Machine-learning estimates, not calculations

RuAl(110) in contact with Sc-ended ScB₂(0001) (aluminium diboride structure) / estimated r2SCAN+rVV10 (remark: this method has passed no lab check, and failed one on pairs that react) / work of separation: 3.94 J/m²
Fm3̄m Co(111) covered by P6₃/mmc Ti₂GaN(0001) / estimated r2SCAN+rVV10 / work of separation: 5.31 J/m²
P6₃mc PbI₂(0001) covered by Fm3̄m Co₂MnSi(110) / estimated r2SCAN+rVV10 (remark: this method failed a lab check: work of separation) / work of separation: 0.46 J/m²
I4̄2d CuAlS₂(110) covered by Fm3̄m Ag(100) / estimated r2SCAN+rVV10 (remark: this method failed a lab check: work of separation) / work of separation: 0.92 J/m²
P6₃/mmc Ti₂GaC(0001) covered by Pnma PdGe(111) / estimated r2SCAN+rVV10 / work of separation: 4.05 J/m²
F4̄3m InP(110) covered by Pm3̄m SrMg(110) / estimated r2SCAN+rVV10 (remark: this method failed a lab check: work of separation) / work of separation: 1.87 J/m²
F-43m BeSe(110) on Cmcm InPO4(011) / estimated r2SCAN+rVV10 / work of separation: 1.27 J/m²
P-3m1 MgI2(0001) on P-1 CaGe2O5(10-1) / estimated r2SCAN+rVV10 / work of separation: 0.33 J/m²